Surrogate-model predictions

formula & space group & system & method & remark & result \\
\hline
litharge-type SnO & - & 1NN complex of one Te atom in place of a host O atom with one As atom in place of a host O atom & estimated HSE06 & shallow levels aren't counted & transition level below conduction band (0/-1) 0.28 eV \\
α-quartz SiO2 & - & nearest-neighbour configuration of a vacant O site and one H atom in an interstitial position & ML-predicted HSE06 & shallow levels aren't counted & +3/+1 transition level relative to the CBM (downward) 6.48 eV \\
wurtzite GaN & P63mc & nearest-neighbor pair of an O atom at an interstitial site and substitutional Fe on the Ga sublattice & ML-predicted HSE06 & shallow levels aren't counted & E_C − ε(+1/0) 2.58 eV \\
α-Al2O3 & - & Na_Al-Sc_Al complex & ML-estimated HSE06 & shallow levels aren't counted & E_C − ε(0/-1) 6.79 eV \\
monoclinic HfO2 & - & nearest-neighbour pair of an empty Hf lattice site and a single N interstitial & ML-predicted HSE06 & shallow levels aren't counted & transition level below conduction band (-5/-7) 1.36 eV \\
rock-salt MgO & - & interstitial Ni next to interstitial O & ML-estimated HSE06 & shallow levels aren't counted & +2/+1 thermodynamic level below the CBM 4.43 eV \\
wurtzite ZnO & - & Zr in place of one Zn atom next to a Fe atom at an interstitial site & ML-estimated HSE06 & shallow levels aren't counted & charge transition level (+2/+1) below the conduction band minimum 0.07 eV \\
zinc-blende InP & - & nearest-neighbor pair of interstitial K and Ti at an In site & ML-predicted HSE06 & shallow levels aren't counted & transition level below conduction band (+2/+1) 0.65 eV \\